ML-HSE06 + SOC predicts that a GaN/In0.1875Ga0.8125N heterostructure (substrate: AlN(0001)) (remark: this method failed a lab check) has a band offset VBM(GaN) − VBM(In0.1875Ga0.8125N) of -0.31 eV.
ML-r²SCAN+rVV10 predicts that KSbO2 (R3m) has a K_0 of 32.6 GPa.
ML-r2SCAN gives ScRh3/In2AsP(001) an interfacial energy of -0.28 J/m².
ML-r2SCAN gives the Zr2Cd3Sn3(011) surface (Pmmm, no. 47) a surface formation energy of 0.81 J/m².
ML-r²SCAN+rVV10 predicts that amorphous In2O3–ZnO (38.9 mol% In2O3, 61.1 mol% ZnO) (remark: a learned potential made the glass) has a formation energy per atom (E_form) of -1.67 eV per atom.
ML-GW (G₀W₀@HSE06) predicts that CoWN2 (P63mc, no. 186) has a predicted band gap of 0.45 eV.
ML-r2SCAN gives the YbGaO3(11-20) surface (P63cm, no. 185) an ionization potential (IP) of 5.79 eV.
ML-r²SCAN+rVV10 with HSE06 band edges gives a film of C2/m As2Te3(100) on R-3m Al4C3(0001) a band offset VBM(As2Te3) − VBM(Al4C3) of -0.05 eV.
ML-r²SCAN+rVV10 with HSE06 band edges predicts that a P-31m Ta2N(10-10) contact on P4/nmm LaCuOSe(102) (remark: this method failed a lab check) has an electron injection barrier of 1.22 eV.
ML-r²SCAN+rVV10 predicts that amorphous Nb82Al18 oxide (remark: a learned potential made the glass) has a mass per unit volume of 4.05 g/cm3.
ML-r²SCAN+rVV10 predicts that C4H6Cl2N2OV (P-1, no. 2) has a m_e* of 13.7 mₑ.
ML-r2SCAN predicts that VPt2 on ZnO(000-1) has an interfacial energy of 0.83 J/m².
ML-r²SCAN with HSE06 band edges gives LaS/3C-SiC(110) (remark: this method failed a lab check) an electron injection barrier of 0.77 eV.
ML-r²SCAN on a learned potential's paths gives Mg migration by the interstitial mechanism in ZrMg (Pm-3m) (path: the easiest) a diffusion barrier of 0.09 eV.
ML-r²SCAN+rVV10 gives the Sb(0001)/LaPO4(010) interface (remark: this method failed a lab check) an interfacial cleavage energy of 0.26 J/m².
ML-r²SCAN+rVV10 predicts that the BaIr2BiP(112) surface (P4/nmm, no. 129) has a vacuum work function of 3.44 eV.
ML-r2SCAN gives K2PbCr2O8 (R-3m, no. 166) a m_e* of 2.65 mₑ.
ML-r²SCAN0 gives Ca2TiO4 (Pbam, no. 55) (remark: without LO-TO splitting) a highest-frequency Γ mode without LO–TO splitting of 688 1/cm.
ML-r²SCAN+rVV10 gives Fm-3m Pt(110) on top of P4/mmm CoPt(001) (remark: this method failed a lab check) a work of separation (WoS) of 5.00 J/m².
ML-r²SCAN with HSE06 band edges gives lanthanum replacing tin (La_Sn) in Ca3SnSe4 (P4/mmm, no. 123) (remark: further charges may be stable) a transition level ε(+1/0) measured from the VBM of 0.93 eV.
ML-DD-RSH-CAM predicts that hydrogen at an interstitial site (H_i) in ordered Hg0.5Zn0.5S (P-4m2, no. 115) (remark: further charges may be stable) has a transition level ε(+1/0) measured from the VBM of 1.94 eV.
ML-r2SCAN predicts that a neutral iron-site vacancy (V_Fe) in Nb4FeP (P4/nbm, no. 125) (Fe-rich) has a formation energy E_f of 1.97 eV.
ML-r2SCAN predicts that Mg-Si-O-N glass (cation ratio Mg:Si = 68:32, N/(N+O) = 0.4) (remark: a learned potential made the glass) has a predicted E_gap (incl. tail states) of 2.76 eV.
ML-r2SCAN predicts that SnN2 (P6222, no. 180) has a mean linear CTE at 300 K of 5.6 ppm/°C.
ML-r2SCAN gives amorphous As81Al19 oxide (remark: a learned potential made the glass) a predicted E_gap (incl. tail states) of 3.40 eV.
ML-r²SCAN+rVV10 predicts that TlCdI3 (P4/nbm) has a valence-band hole effective mass of 1.04 mₑ.
ML-r²SCAN with HSE06 band edges predicts that tin replacing arsenic (Sn_As) in SrGa2As2 (P2/m, no. 10) (remark: further charges may be stable) has a transition level ε(0/-1) measured from the VBM of 0.01 eV.
ML-r2SCAN gives the (111) surface of Ga16BiAs15 (I-43m) an ionization potential (IP) of 5.03 eV.
an ML model of a learned potential predicts that amorphous Si29Se71 (at.%) has a density (d) of 3.12 g/cm3.
ML-HSE06 gives silicon replacing gallium (Si_Ga) in CdGa4As4S (R3m, no. 160) (remark: further charges may be stable) a transition level ε(+1/0) measured from the VBM of 1.28 eV.
ML-r2SCAN gives amorphous Sc33Zr7As9Se51 (at.%) (remark: a learned potential made the glass) a DC dielectric constant of 20.1.
ML-r2SCAN predicts that Cd2Bi3PSO8 (P-1, no. 2) has a modulus of rigidity of 21.6 GPa.